These calculated values have been blurred a little, so none is exact.

Here the migration barrier E_m in the [0 0 1] direction for iron diffusing interstitially in alumina (R3̄c, corundum, triply positive, unpaired electrons: 1) (remark: 1 of the search's elastic bands or relaxations gave no result, which could hide a lower path; If the spin changes on the way, to 3 unpaired electrons, the barrier in r2SCAN in the smaller cell could be as low as 3.35 eV; If the spin changes on the way, to 5 unpaired electrons, the barrier in r2SCAN could be as low as 2.87 eV; In HSE06 the form with 5 unpaired electrons is 0.38 eV lower, and its own barrier is 2.80 eV) is given by approximate r2SCAN meta-GGA as about 3.99 eV.
The binding energy of the complex (positive = bound) for S_{O}⁰ + Naᵢ⁻¹ → (S_{O}–Naᵢ)⁻¹ obtained with approximate PBE0 for a sulfur dopant on an oxygen site paired with a sodium interstitial in alpha-quartz silica (P3₂21) (remark: the host may rearrange around Na_i(-1)) is about 1.4 eV.
Evaluating the binding energy of the complex (positive = bound) for B_{Ga}⁰ + Zn_{Ga}⁻¹ → (B_{Ga}–Zn_{Ga})⁻¹ for a boron dopant on a gallium site paired with a zinc dopant on a gallium site in hexagonal gallium nitride with approximate r2SCAN meta-GGA gives -0.16 eV.
We consider hafnium diffusing interstitially in InGaAs₂ (P4̄m2, ordered zinc-blende, doubly positive), for which the approximate r2SCAN meta-GGA activation barrier for 3D migration (upper bound) is 1.15 eV.
